{"compound": "BiGa2CrO6", "space_group": "C2/c", "method": "ML-r²SCAN+U", "estimated band gap [eV]": 2.59}